1. monoclinic LiTl3Se2 (C2/m): ML-r²SCAN+rVV10 energy spacing of the two uppermost valence bands 0.30 eV
2. BaGeTe2 (Pmn21): ML-r²SCAN+rVV10 energy spacing of the two uppermost valence bands 0.01 eV
3. K2Mg2O3 (P21/c): ML-r2SCAN energy spacing of the two uppermost valence bands 0.01 eV
4. monoclinic YWN3 (P21/m): ML-r2SCAN energy spacing of the two uppermost valence bands 0.33 eV
5. ZnGa4HgO8 (P-1): ML-r2SCAN energy spacing of the two uppermost valence bands 0.02 eV
6. monoclinic Li3CdGePS7 (P2/c): ML-r2SCAN energy spacing of the two uppermost valence bands 0.00 eV
7. C16H12INO (P-1): ML-r²SCAN+rVV10 energy spacing of the two uppermost valence bands 0.05 eV
8. KTl3Nb4O9(PO4)2 (Ama2): ML-r2SCAN energy spacing of the two uppermost valence bands 0.00 eV
9. AlTl3Ag3PN6O22 (P21/c): ML-r2SCAN energy spacing of the two uppermost valence bands 0.00 eV
10. hexagonal Hg3BiTe4I (P63mc): ML-r²SCAN+rVV10 energy spacing of the two uppermost valence bands 0.01 eV
11. triclinic C22H12F8N6SrO2 (P-1): ML-r²SCAN+rVV10 energy spacing of the two uppermost valence bands 0.03 eV
12. monoclinic C10H6O4 (P21/c): ML-r²SCAN+rVV10 energy spacing of the two uppermost valence bands 0.00 eV
13. monoclinic Rb2Ag(OCN)3 (P21/c): ML-r2SCAN energy spacing of the two uppermost valence bands 0.00 eV
14. HTb(SiO3)2 (C2/c): ML-r2SCAN energy spacing of the two uppermost valence bands 0.01 eV
15. Ag2ZrCl6 (R-3): ML-r²SCAN+rVV10 energy spacing of the two uppermost valence bands 0.00 eV
16. tetragonal Fr3CsNa4H8S8 (I4/m): ML-r2SCAN energy spacing of the two uppermost valence bands 0.00 eV
17. rhombohedral Na4Li2ScBiP2 (R3): ML-r²SCAN+rVV10 energy spacing of the two uppermost valence bands 0.02 eV
18. triclinic InFe3O6 (P-1): ML-r2SCAN energy spacing of the two uppermost valence bands 0.04 eV
19. P4H9N9O5 (P-1): ML-r²SCAN+rVV10 energy spacing of the two uppermost valence bands 0.08 eV
20. monoclinic ordered WSe2.25S0.75 (P21/c): ML-r2SCAN energy spacing of the two uppermost valence bands 0.01 eV
21. BeYAlS4 (I-4): ML-r2SCAN energy spacing of the two uppermost valence bands 0.14 eV
22. triclinic K2NaBe2TiSi7O19(OH) (P-1): ML-r2SCAN energy spacing of the two uppermost valence bands 0.00 eV
23. Cs2RbLiBr2ClF (P-1): ML-r²SCAN+rVV10 energy spacing of the two uppermost valence bands 0.01 eV
24. Zn15B5H18F27 (P2/m): ML-r²SCAN+rVV10 energy spacing of the two uppermost valence bands 0.03 eV
25. orthorhombic YGaTiO5 (Pbam): ML-r2SCAN energy spacing of the two uppermost valence bands 0.00 eV
26. rhombohedral Na2HfO3 (R3m): ML-r2SCAN energy spacing of the two uppermost valence bands 0.00 eV
27. orthorhombic ZrPa3Bi3Se12O2 (Pna21): ML-r2SCAN energy spacing of the two uppermost valence bands 0.00 eV
28. tetragonal Cs3Ca5Cu3PbF21 (P-42m): ML-r2SCAN energy spacing of the two uppermost valence bands 0.31 eV
29. Se17H14ClNO2 (P-1): ML-r²SCAN+rVV10 energy spacing of the two uppermost valence bands 0.01 eV
30. tetragonal AgYO2 (P-421m): ML-r2SCAN energy spacing of the two uppermost valence bands 0.12 eV
31. tetragonal Y2TiGeO7 (P43212): ML-r2SCAN energy spacing of the two uppermost valence bands 0.00 eV
32. orthorhombic BaAlO2Br (Cmcm): ML-r2SCAN energy spacing of the two uppermost valence bands 0.03 eV